Estimated by a model fitted to DFT

ML-predicted r²SCAN+rVV10 run on TaMoN (001)/ScN (100) interface (remark: this method failed a lab check: work of separation) finished: work of separation = 4 J/m²
ML-predicted r²SCAN+rVV10 run on Ti2InN (0001)/LaPb3 (111) interface finished: work of separation = 2.8 J/m²